# A fitted model's guesses for possibly hypothetical materials

When BaTb2In2S7 (Cm) is calculated with ML-HSE06, the ε(0) is 17.2. When SiSn7Ge6 (I222) is calculated with ML-HSEsol, the ε(0) is 17.1. We ran ML-r²SCANh on K2ZnGeTe2O2 (Fmm2) and found that its ε(0) is 8.5. We ran ML-r²SCAN on KLi2Sb (Fm-3m) and found that its ε(0) is 13.1.